Compound; Symmetry; Theory; Remark; Result
Fe₂HfNi₈; #12; ML-HSE06; -; predicted band gap E_g 0.00 eV
β-Al₀.₇₅In₀.₅Ga₀.₇₅O₃–β-Al₁.₂₅In₀.₂₅Ga₀.₅O₃ heterointerface, (−201) orientation, at the in-plane lattice constant of β-In₀.₂₅Ga₁.₇₅O₃; -; an ML model of a dielectric-dependent hybrid + spin-orbit coupling; this method failed a lab check; electron barrier from the first layer into the second layer 0.45 eV
GaGeIrPdTe₂; #14; ML-r2SCAN+rVV10; -; G 53 GPa
interface between Cr₃Si and α-Ga₂O₃(0001); -; ML-r2SCAN with HSE06 band edges; this method failed a lab check; electron Schottky barrier 0.58 eV
crystalline W₃HfC₄ electrode on a-HfO₂, interfacial oxygen 2 nm⁻²; -; ML-r2SCAN; a learned potential made the glass; ideal work of separation with unrelaxed surfaces 3.52 J m-2
CuS₂Sc(100) slab; #62; ML-r2SCAN; -; surface energy 0.56 J m-2
RhTi₃(110) slab; #225; ML-RPBE; -; RPBE adsorption energy of H -0.95 eV
cubic TiRu(110)/cubic SrCl₂(111) stack; -; ML-r2SCAN+rVV10 with HSE06 band edges; this method failed a lab check; electron Schottky barrier 1.98 eV